Surrogate-model predictions for known or invented materials

According to ML-r2SCAN+U, hexagonal cadmium cobaltite [P6_322, #182] has a predicted band gap of 2.09 eV.
At the ML-r2SCAN and r2SCAN+rVV10 level, monoclinic Sb3ScSe6 [P2_1/m, #11] shows a static dielectric constant of 42.8.
According to ML-r2SCAN+rVV10, a film of Sb(0001) on MoSi-terminated Mo3Si(001) (remark: this method failed a lab check) has a work of separation of 1.75 J/m².
According to ML-r²SCAN, hexagonal TiMgPd6 [P6_3/mmc, #194] has a bulk modulus of 167 GPa.
At the ML-PBEsol level, the orthorhombic NiMo2O5(010) surface [Cmcm, #63] shows an ionization energy of 5.44 eV.
According to ML-r²SCAN, LaZrSb [I4/mmm] has a bulk modulus of 72 GPa.
According to ML-HSE06, triclinic MgUVAgPO10 [P1, #1] has a predicted band gap of 2.21 eV.
At the ML-HSE06 level, tetragonal Sr5Ga2As [I4/mcm, #140] shows a predicted band gap of 0.00 eV.
At the ML model of the study of a defect (r2SCAN+rVV10, against HSE06's band edges) level, F on Se's site in Ge4SeS3 [P-1] (remark: further charges may be stable) shows a defect's formation energy in mid-gap, under the growth that favours it of 1.25 eV.
According to ML-r2SCAN+rVV10 with HSE06 band edges, single-layer MoS2 supported on As(0001) (remark: this method failed a lab check) has an electron barrier of 0.28 eV.
At the ML-r2SCAN+U level, Bi2PtTiO6 [P1] shows an electron effective mass of 0.72 electron masses.
According to ML-r2SCAN+rVV10, HgCdO2(100) [C2/m] on HfZrO4(001) [P2_1] [ferroelectric hafnia (100)] (remark: this method failed a lab check) has a work of separation of 1.18 J/m².
At the ML-r2SCAN+rVV10 with HSE06 band edges level, hafnium incorporated on the zinc sublattice (Hf_Zn) in orthorhombic MgZn2Te2S [Cmc2_1, #36] (under the most favorable growth conditions for the defect) (remark: further charges may be stable) shows a formation energy with Fermi level in mid gap of 2.12 eV.
According to ML-r2SCAN with HSE06 band edges, Y on Ga's site in Sr6Y2Ga4O15 [C2] (in the growth that favours it most) (remark: further charges may be stable) has a formation energy with Fermi level in mid gap of 0.95 eV.
At the ML-r²SCAN level, tetragonal Ta4RhCo3 [P4mm, #99] shows a bulk modulus of 223 GPa.
At the ML-r²SCAN level, dilute-limit Si incorporation in palladium shows a heat of solution from its element of -1.83 eV.
At the ML-r2SCAN+U level, trigonal Co9ReO4(OH)17 [P3m1, #156] shows a predicted band gap of 1.69 eV.
According to ML-r²SCAN, the tetragonal CuGa2Si2(110) surface [P-4m2, #115] has a work function of 4.62 eV.
At the ML-r2SCAN+rVV10 with HSE06 band edges level, Fm-3m Ca(100) on Pnma NdScO3(101), fit 3 (remark: this method failed a lab check; 4f levels left out) shows an electron barrier of 1.29 eV.
According to ML-r2SCAN with hybrid band edges, a-Hf0.8Sr0.2O1.54N0.17 on an InGaAs2 substrate (remark: a learned potential made the glass; this method failed a lab check) has an electron barrier of 2.76 eV.
According to an ML model of a dielectric-dependent hybrid with spin–orbit coupling, a β-Al0.5In0.25Ga1.25O3/β-In0.25Al0.75GaO3 heterostructure on β-Al2O3(001) (remark: this method failed a lab check) has an electron barrier from the first layer into the second of 0.28 eV.
According to ML-r²SCAN, rhombohedral Bi6ReO12 [R-3, #148] has a bulk modulus of 68 GPa.
At the ML-r²SCAN level, SiLiON glass (35.4 at.% Si, 9.4 at.% Li, 14.9 at.% O and 40.3 at.% N) (remark: a learned potential made the glass) shows a static dielectric constant of 8.0.
At the ML-r2SCAN with HSE06 band edges level, S vacancy in ZnInAsS [R3m] (in the growth that favours it most) (remark: further charges may be stable) shows a formation energy with Fermi level in mid gap of 1.43 eV.